Surrogate-model predictions for materials that may not exist (not simulated directly)

ML-DFT (r2SCAN) run on Cu2BeSiTe3S in Cm, temperature: 300 finished: κL (avg., isotopically pure, 300 K, r2SCAN-BTE) = 8.8 W m⁻¹ K⁻¹